Compound, Space group, System, Method, Remark, Result
BaHgZn2Se4, I-42m, "neutral selenium-site vacancy, Se-rich", ML-r2SCAN+rVV10, -, E_f 1.85 eV
Ta7Pd, R-3m, (0001) facet, ML-r2SCAN, -, work function 3.98 eV
film of hexagonal Ti2AlC (0001) on cubic Ag2O (110), -, -, ML-r2SCAN+rVV10, this method failed a lab check, work of separation W_sep 6.27 J/m^2
film of tetragonal AlGaAs2 (100) [zincblende (110)] on cubic HoNiSb (110), -, -, ML-r2SCAN+rVV10, this method failed a lab check, work of separation W_sep 1.53 J/m^2
SrPbSe2, P4/mmm, -, ML-HSE06 with spin-orbit coupling where it matters, -, effective mass of electrons 0.153 mₑ
film of Sn (100) on monazite-type LaPO4 (001), -, -, ML-r2SCAN+rVV10 with HSE06 band edges, -, electron barrier height 3.18 eV
Hf4Ni, I4/m, -, ML-r2SCAN, -, Drude plasma energy ħΩ_p 3.32 eV
film of CuZn (110) on rhombohedral trifluoride-type AlF3 (01−12), -, -, ML-r2SCAN+rVV10 with HSE06 band edges, -, electron barrier height 1.95 eV
film of cubic HoN (100) on hexagonal WSe2 (0001), -, -, ML-r2SCAN+rVV10, this method failed a lab check, work of separation W_sep 0.55 J/m^2
KCaAgSn4Se7, Cmcm, (100) facet, ML-r2SCAN+rVV10, -, surface energy per unit area 0.36 J/m^2
Mg6AuIn2, P-62m, -, ML-r2SCAN, -, Drude plasma energy ħΩ_p 5.60 eV
Li4CrSbN6, C2, -, ML-HSE06, -, predicted E_gap 1.81 eV
AlGaFe12Si2, Cm, -, ML-PBEsol, -, electrical resistivity at 300 K 36.0 μΩ cm
Co3InSn5, P6/mmm, -, ML-PBEsol, -, electrical resistivity at 300 K 40.2 μΩ cm
FeNiAl2, P2/m, -, "ML-r2SCAN, quasi-harmonic to first order", -, average linear CTE at 300 K (r2SCAN) 10.8 ppm/K
B2 potassium iodide, -, "(111) facet, from the bulk band edges", ML-r2SCAN+rVV10, -, ionization energy 5.46 eV
K2PtTeSe, Imm2, temperature: 300, ML-r2SCAN+rVV10, -, "isotopically pure average lattice thermal conductivity at 300 K (r2SCAN, BTE) 2.19 W/(m·K)"
amorphous Sc84Al9Co7 oxide, -, -, ML-r2SCAN with HSE06's shift, a learned potential made the glass; this method failed a lab check, predicted optical band gap (Tauc) 4.74 eV
inverse spinel LiAl5O8, -, -, ML-r2SCAN, -, hole mass 5.1 mₑ
"P-3m1 Sb2Te(0001) on Fm-3m TaN(100), fit 2", -, -, ML-r2SCAN+rVV10, this method failed a lab check, work of separation W_sep 0.97 J/m^2
HfTe, P-6m2, -, "ML-r2SCAN, quasi-harmonic to first order", -, average linear CTE at 300 K (r2SCAN) 8.7 ppm/K
MgSn2, I4/mcm, -, ML-BEEF-vdW, -, predicted E_gap 0.00 eV
Fe2SbTe2, P63/mmc, (10-13) surface, ML-r2SCAN+rVV10, -, surface energy per unit area 0.54 J/m^2
BaRaMgH6O6, P2_1/c, -, ML-r2SCAN, -, heat of formation -1.89 eV per atom
KSr2O(AsO4), I4/mcm, (100) surface, ML-r2SCAN, -, surface energy per unit area 0.74 J/m^2
a-B0.8Ti0.2O1.37N0.15/4H-SiC interface, -, -, ML-r2SCAN with hybrid band edges, a learned potential made the glass; this method failed a lab check, conduction-band edge of B0.8Ti0.2O1.37N0.15 above that of 4H-SiC 1.27 eV
RhNi2Ga6, P-3m1, -, ML-r2SCAN, -, bulk modulus 125 GPa
Sr2Mn2Zn12AgAu6, P-3m1, -, ML-r2SCAN, -, Drude plasma energy ħΩ_p 4.19 eV
LiYGe2O6, C2/c, (100) surface, ML-r2SCAN, -, surface energy per unit area 0.98 J/m^2
a-Al0.7Sm0.3O1.5/GaN interface, -, -, ML-r2SCAN with hybrid band edges, a learned potential made the glass; this method failed a lab check; 4f levels left out, conduction-band edge of Al0.7Sm0.3O1.5 above that of GaN 2.14 eV
bismuth trisulfide (Bi2S3), Fddd, "sulfur vacancy (V_S) diffusion, ion charge: -2, path: the easiest", ML-r2SCAN+rVV10 on a learned potential's paths, -, migration barrier 0.93 eV
monolayer GeSe on Sb(0001), -, -, ML-r2SCAN+rVV10 with HSE06 band edges, this method failed a lab check, electron barrier height 1.05 eV